{"formula": "amorphous B33Si22N38H7 at 2.179 g/cm³", "xc": "ML-r2SCAN with HSE06's shift", "remark": "a learned potential made the glass; this method failed a lab check", "refractive index at 633 nm": 2.416}
{"formula": "a-SiTaOxNy (Si:Ta = 85:15, O:N = 50:50)", "xc": "ML-r2SCAN with HSE06's shift", "remark": "a learned potential made the glass; this method failed a lab check", "refractive index at 633 nm": 1.906}
{"formula": "a-Zn0.58Ga0.27Al0.11Ta0.04O1.25", "xc": "ML-r2SCAN with HSE06's shift", "remark": "a learned potential made the glass; this method failed a lab check", "refractive index at 633 nm": 1.928}
{"formula": "amorphous Si28N24B24Al24 oxide", "xc": "ML-r2SCAN with HSE06's shift", "remark": "a learned potential made the glass; this method failed a lab check", "refractive index at 633 nm": 1.582}
{"formula": "a-Al0.8Nb0.13Ti0.07O1.665", "xc": "ML-r2SCAN with HSE06's shift", "remark": "a learned potential made the glass; this method failed a lab check", "refractive index at 633 nm": 1.835}
{"formula": "a-Hf0.75Zr0.17Y0.08O1.96", "xc": "ML-r2SCAN with HSE06's shift", "remark": "a learned potential made the glass; this method failed a lab check", "refractive index at 633 nm": 2.104}
{"formula": "amorphous W51La49 oxynitride with 22% N", "xc": "ML-r2SCAN with HSE06's shift", "remark": "a learned potential made the glass; this method failed a lab check", "refractive index at 633 nm": 2.146}
{"formula": "a-Sr0.51Ca0.31B0.18O1.09", "xc": "ML-r2SCAN with HSE06's shift", "remark": "a learned potential made the glass; this method failed a lab check", "refractive index at 633 nm": 1.800}
{"formula": "amorphous Hf82Zr18 oxynitride with 38% N", "xc": "ML-r2SCAN with HSE06's shift", "remark": "a learned potential made the glass; this method failed a lab check", "refractive index at 633 nm": 2.424}
{"formula": "a-Al0.81Ba0.19O1.405", "xc": "ML-r2SCAN with HSE06's shift", "remark": "a learned potential made the glass; this method failed a lab check", "refractive index at 633 nm": 1.675}
{"formula": "a-AlSiOxNy (Al:Si = 57:43, O:N = 49:51)", "xc": "ML-r2SCAN with HSE06's shift", "remark": "a learned potential made the glass; this method failed a lab check", "refractive index at 633 nm": 1.852}
{"formula": "a-BLaSiOxNy (B:La:Si = 49:45:6, O:N = 77:23)", "xc": "ML-r2SCAN with HSE06's shift", "remark": "a learned potential made the glass; this method failed a lab check", "refractive index at 633 nm": 1.943}
{"formula": "amorphous Nb0.62Fe0.18B0.2 alloy (mass density 2.314 g cm⁻³)", "xc": "ML-r2SCAN with HSE06's shift", "remark": "a learned potential made the glass; this method failed a lab check", "refractive index at 633 nm": 2.610}
{"formula": "amorphous Al59Si34Zr7 oxide", "xc": "ML-r2SCAN with HSE06's shift", "remark": "a learned potential made the glass; this method failed a lab check", "refractive index at 633 nm": 1.642}
{"formula": "a-BiLaOxNy (Bi:La = 69:31, O:N = 68:32)", "xc": "ML-r2SCAN with HSE06's shift", "remark": "a learned potential made the glass; this method failed a lab check", "refractive index at 633 nm": 2.430}
{"formula": "a-Ga0.82Ba0.18O1.41", "xc": "ML-r2SCAN with HSE06's shift", "remark": "a learned potential made the glass; this method failed a lab check", "refractive index at 633 nm": 1.846}
{"formula": "amorphous Ti82Hf18 oxide", "xc": "ML-r2SCAN with HSE06's shift", "remark": "a learned potential made the glass; this method failed a lab check", "refractive index at 633 nm": 2.376}
{"formula": "a-B0.5In0.44Te0.06O1.53", "xc": "ML-r2SCAN with HSE06's shift", "remark": "a learned potential made the glass; this method failed a lab check", "refractive index at 633 nm": 1.833}
{"formula": "a-AlSiOxNy (Al:Si = 50:50, O:N = 84:16)", "xc": "ML-r2SCAN with HSE06's shift", "remark": "a learned potential made the glass; this method failed a lab check", "refractive index at 633 nm": 1.659}
{"formula": "a-Si0.43Y0.38Al0.19O1.715", "xc": "ML-r2SCAN with HSE06's shift", "remark": "a learned potential made the glass; this method failed a lab check", "refractive index at 633 nm": 1.722}
{"formula": "amorphous In68Zn23Zr9 oxide", "xc": "ML-r2SCAN with HSE06's shift", "remark": "a learned potential made the glass; this method failed a lab check", "refractive index at 633 nm": 2.128}
{"formula": "a-In0.5Sn0.42Ga0.08O1.71", "xc": "ML-r2SCAN with HSE06's shift", "remark": "a learned potential made the glass; this method failed a lab check", "refractive index at 633 nm": 2.094}
{"formula": "a-Ba0.54Ga0.26Hf0.2O1.33", "xc": "ML-r2SCAN with HSE06's shift", "remark": "a learned potential made the glass; this method failed a lab check", "refractive index at 633 nm": 1.890}
{"formula": "a-Zn0.73Ge0.15W0.12O1.39", "xc": "ML-r2SCAN with HSE06's shift", "remark": "a learned potential made the glass; this method failed a lab check", "refractive index at 633 nm": 1.968}
{"formula": "amorphous Sc54Hf46 oxynitride with 50% N", "xc": "ML-r2SCAN with HSE06's shift", "remark": "a learned potential made the glass; this method failed a lab check", "refractive index at 633 nm": 2.475}
{"formula": "amorphous Zr0.62W0.09C0.29 alloy (mass density 2.417 g cm⁻³)", "xc": "ML-r2SCAN with HSE06's shift", "remark": "a learned potential made the glass; this method failed a lab check", "refractive index at 633 nm": 2.65}
{"formula": "a-SiYOxNy (Si:Y = 65:35, O:N = 49:51)", "xc": "ML-r2SCAN with HSE06's shift", "remark": "a learned potential made the glass; this method failed a lab check", "refractive index at 633 nm": 1.963}
{"formula": "a-Hf0.74Ti0.17B0.05Nb0.04O1.995", "xc": "ML-r2SCAN with HSE06's shift", "remark": "a learned potential made the glass; this method failed a lab check", "refractive index at 633 nm": 2.131}
{"formula": "a-LaSiOxNy (La:Si = 86:14, O:N = 82:18)", "xc": "ML-r2SCAN with HSE06's shift", "remark": "a learned potential made the glass; this method failed a lab check", "refractive index at 633 nm": 2.156}
{"formula": "a-Al0.45Zn0.28La0.16Si0.11O1.415", "xc": "ML-r2SCAN with HSE06's shift", "remark": "a learned potential made the glass; this method failed a lab check", "refractive index at 633 nm": 1.782}
{"formula": "amorphous Nb66H17N17 at 2.154 g/cm³", "xc": "ML-r2SCAN with HSE06's shift", "remark": "a learned potential made the glass; this method failed a lab check", "refractive index at 633 nm": 2.598}
{"formula": "a-Hf0.59Si0.24B0.17O1.915", "xc": "ML-r2SCAN with HSE06's shift", "remark": "a learned potential made the glass; this method failed a lab check", "refractive index at 633 nm": 1.859}